| crystal | space group | system | theory | remark | result |
|---|---|---|---|---|---|
| tetragonal CuGaS$_2$ | I$\bar{4}$2d, #122 | substitutional Mg impurity at the Cu site (Mg$_{\mathrm{Cu}}$) | ML-r2SCAN with HSE06 band edges | further charges may be stable | transition level ε(1+/0) measured from the VBM 2.13 eV |
| Sn | Im-3m | - | ML-DFT-r2SCAN | - | electron-phonon resistivity at 300 K 9.8 micro-ohm cm |